Machine-learning estimates, not calculations

Task: estimate the ML-r2SCAN+rVV10 result for cubic LuS (100)/cubic SrTl (100).
Answer: work of separation (WoS) 1.1 J/m2

Task: estimate the ML-r2SCAN+rVV10 result for R-3m LaCuO2(11-20) on P63/mmc WSe2(0001).
Answer: work of separation (WoS) 0.4 J/m2

Q: What does ML-r2SCAN+rVV10 give for X1-La2SiO5 (100)/cubic NaF (100)?
A: The work of separation (WoS) is 0.7 J/m2.

Task: estimate the ML-r2SCAN+rVV10 result for P-6m2 WC(11-20) on P213 PdGa(110).
Answer: work of separation (WoS) 3.5 J/m2

Task: estimate the ML-r2SCAN+rVV10 result for TiSi2 (001) (Cmcm)/α-Pt2Si (101).
Answer: work of separation (WoS) 2.9 J/m2

Q: What does ML-r2SCAN+rVV10 give for pyrite-type PdAs2 (110)/hexagonal LiPd (10-10)?
A: The work of separation (WoS) is 2.2 J/m2.

Q: What does ML-r2SCAN+rVV10 give for hexagonal Co (10-10)/tetragonal Sr4P2O (101) (remark: this method failed a lab check: work of separation)?
A: The work of separation (WoS) is 1.8 J/m2.

Task: estimate the ML-r2SCAN+rVV10 result for Fm-3m TiC(100) on Fm-3m Au(110).
Answer: work of separation (WoS) 1.9 J/m2

Task: estimate the ML-r2SCAN+rVV10 result for cubic PbTiO3 (100)/tetragonal Cu2HgSiTe4 (001).
Answer: work of separation (WoS) 0.7 J/m2

Task: estimate the ML-r2SCAN+rVV10 result for CaCu5-type YCo5 (0001)/tetragonal CuAu (001).
Answer: work of separation (WoS) 3.7 J/m2

Task: estimate the ML-r2SCAN+rVV10 result for cubic ZrMo2 (111)/rhombohedral La4Ti3O12 (0001) (remark: this method failed a lab check: work of separation).
Answer: work of separation (WoS) 2.5 J/m2

Task: estimate the ML-r2SCAN+rVV10 result for Ir (111) on LaScO3 (100) (remark: this method failed a lab check: a work of adhesion's change between two substrates).
Answer: interfacial cleavage energy 1.6 J/m2

Task: estimate the ML-r2SCAN+rVV10 result for Sr (001) on O-ended PdCoO2 (0001) (remark: this method has passed no lab check, and failed one on pairs that react).
Answer: interfacial cleavage energy 4.5 J/m2

Task: estimate the ML-r2SCAN+rVV10 result for P-3m1 MgBr2(0001) on Fd-3m Si(110).
Answer: work of separation (WoS) 0.2 J/m2

Task: estimate the ML-r2SCAN+rVV10 result for Pm-3m MgAu(111) on Fm-3m BaO(100) (remark: this method failed a lab check: work of separation).
Answer: work of separation (WoS) 1.1 J/m2

Q: What does ML-r2SCAN+rVV10 give for hexagonal Ru (10-11)/hexagonal AuSn (0001)?
A: The work of separation (WoS) is 3.2 J/m2.

Q: What does ML-r2SCAN+rVV10 give for pyrite-type PdAs2 (111)/fcc Ni (111)?
A: The work of separation (WoS) is 3.2 J/m2.

Task: estimate the ML-r2SCAN+rVV10 result for cubic NaF (100)/tetragonal Ba2HfS4 (001).
Answer: work of separation (WoS) 0.4 J/m2

Q: What does ML-r2SCAN+rVV10 give for cubic RuS2 (100)/monoclinic Al2O3 (100)?
A: The work of separation (WoS) is 0.5 J/m2.

Q: What does ML-r2SCAN+rVV10 give for cubic CoAl (100)/tetragonal HgCdTe2 (001) [zincblende (100)] (remark: this method failed a lab check: work of separation)?
A: The work of separation (WoS) is 2.8 J/m2.

Task: estimate the ML-r2SCAN+rVV10 result for hexagonal Pt2B (0001)/zinc-blende ZnTe (110) (remark: this method failed a lab check: work of separation).
Answer: work of separation (WoS) 1.5 J/m2

Q: What does ML-r2SCAN+rVV10 give for fcc Au (100)/cubic Co2MnSi (110)?
A: The work of separation (WoS) is 3 J/m2.

Q: What does ML-r2SCAN+rVV10 give for Cu (001) on MoB (110) (remark: this method has passed no lab check, and failed one on pairs that react)?
A: The interfacial cleavage energy is 3.3 J/m2.

Task: estimate the ML-r2SCAN+rVV10 result for cubic ZrIr3 (110)/rhombohedral LaAlO3 (10-14) (remark: this method failed a lab check: work of separation).
Answer: work of separation (WoS) 2.1 J/m2

Task: estimate the ML-r2SCAN+rVV10 result for hexagonal Nb2AlC (0001)/orthorhombic NiSi (001).
Answer: work of separation (WoS) 4.3 J/m2

Q: What does ML-r2SCAN+rVV10 give for bcc W (111)/CaCu5-type YCo5 (0001)?
A: The work of separation (WoS) is 5 J/m2.

Q: What does ML-r2SCAN+rVV10 give for cubic Fe (110)/trigonal Sm2O2S (0001) (remark: this method failed a lab check: work of separation)?
A: The work of separation (WoS) is 1.9 J/m2.

Q: What does ML-r2SCAN+rVV10 give for α-MoB (001)/hexagonal Sr (0001)?
A: The work of separation (WoS) is 2.3 J/m2.

Task: estimate the ML-r2SCAN+rVV10 result for antifluorite Ir2P (110)/orthorhombic Bi2GeO5 (100) (remark: this method failed a lab check: work of separation).
Answer: work of separation (WoS) 1.6 J/m2

Task: estimate the ML-r2SCAN+rVV10 result for Cmcm ScGe2(021) on Immm Nb3B4(001).
Answer: work of separation (WoS) 3.7 J/m2

Task: estimate the ML-r2SCAN+rVV10 result for rock-salt ThP (100)/cubic Ba3SnO (100).
Answer: work of separation (WoS) 1 J/m2

Q: What does ML-r2SCAN+rVV10 give for hexagonal V2AlC (0001)/anti-ThCr2Si2-type Gd2BiO2 (101)?
A: The work of separation (WoS) is 2.7 J/m2.